# Surrogate-model predictions for known or invented materials (not calculations)

When the (11-23) surface of Ba3Dy4O9 (R32) (from the bulk band edges) is calculated with ML-r²SCAN (remark: 4f levels left out), the ionization potential (IP) is 4.08 eV.